Within ML-r2SCAN+rVV10, Al2Ca2SrO6 [Cc] is found to have a mean electron effective mass of 0.48 electron masses.
Within ML-r2SCAN meta-GGA, Zr dissolved in Ta at 800 K is found to have a free energy of segregation to grain boundaries of -0.52 eV.
Within ML-r2SCAN+rVV10, melt-quenched amorphous Ti15Si18Se67 (at.%) (remark: a learned potential made the glass) is found to have a formation energy of -0.63 eV/atom.
Within ML-r2SCAN+U, Co5Ba5Se13F [Cc] is found to have a mean electron effective mass of 6.0 electron masses.
Co3MnLa2 [Cmcm] was studied in ML-r2SCAN meta-GGA, where its plasma frequency equals 2.01 eV.
Within ML-r2SCAN meta-GGA, BaSn2O4H2 [P21/m] is found to have a mean linear thermal expansion at 300 K of 17.6 ppm/K.
Within ML-r2SCAN meta-GGA, In3CuBSe9S2 [P21] is found to have an electronic permittivity by r2SCAN of 7.86.
Within ML-HSE06 hybrid DFT, Ba3SeS2 [C2/c] is found to have an estimated band gap of 3.04 eV.